Surrogate-model predictions

ML-r2SCAN+rVV10 predicts that Pm-3n Nb3Te(110) on Fm-3m Au(100) has an interface separation energy of 4.12 J/m^2. ML-r2SCAN+rVV10 gives cubic SiGe(110) on a monoclinic BiO₂(100) substrate an interface separation energy of 1.97 J/m^2.